Machine-learning estimates, not calculations

crystal; symmetry; case; method; result
polar orthorhombic HfO2; Pca21; W substituting for Hf directly beside Sn occupying one Hf site; ML-predicted HSE06; charge-neutral pair binding energy 0.08 eV
wurtzite AlN; -; complex of Br on the N site and a Lu_Al substitution; estimated HSE06; binding energy evaluated at the valence band's top 0.13 eV